# Learned estimates of DFT results for materials that may not exist (not simulated directly)

With ML-r2SCAN+rVV10, we obtain for amorphous Hf47S44Zr9 (remark: a learned potential made the glass) a density of 9.8 g/cm³. Calculations on non-crystalline 53.7CaO-24.8Y₂O₃-9.4Al₂O₃-12.1BaO (mol%) with ML-r2SCAN+rVV10 (remark: a learned potential made the glass) yield a density of 4.1 g/cm³. Calculations on non-crystalline 55PbO-18WO₃-17TiO₂-10SiO₂ (mol%) with ML-r2SCAN+rVV10 (remark: a learned potential made the glass) yield a density of 7.0 g/cm³. With ML-r2SCAN+rVV10, we obtain for amorphous B41Mo35Mg19Si5 oxynitride with 10% N (remark: a learned potential made the glass) a density of 3.7 g/cm³. With ML-r2SCAN+rVV10, we obtain for amorphous Sn46Ti23In22Al9 oxide (remark: a learned potential made the glass) a density of 5.9 g/cm³. With ML-r2SCAN+rVV10, we obtain for non-crystalline Ge₃₁Ga₁₁Te₅₈ (remark: a learned potential made the glass) a density of 5.4 g/cm³. Calculations on a-Fe₃₈B₁₈Hf₁₈Zr₂₆ with ML-DFT (r2SCAN) (remark: a learned potential made the glass) yield a density of 8.6 g/cm³. With ML-r2SCAN+rVV10, we obtain for amorphous Hf70W23Al7 oxide (remark: a learned potential made the glass) a density of 8.0 g/cm³. With ML-r2SCAN+rVV10, we obtain for amorphous Ge66Al34 oxide (remark: a learned potential made the glass) a density of 3.7 g/cm³. Calculations on non-crystalline Sb₂₃As₁₂Se₆₅ with ML-r2SCAN+rVV10 (remark: a learned potential made the glass) yield a density of 4.9 g/cm³. Calculations on non-crystalline 77Y₂O₃-18Al₂O₃-5La₂O₃ (mol%) with ML-r2SCAN+rVV10 (remark: a learned potential made the glass) yield a density of 4.9 g/cm³. Calculations on non-crystalline 46.8TiO₂-36.3GeO₂-12.9Ga₂O₃-4.1La₂O₃ (mol%) with ML-r2SCAN+rVV10 (remark: a learned potential made the glass) yield a density of 4.4 g/cm³.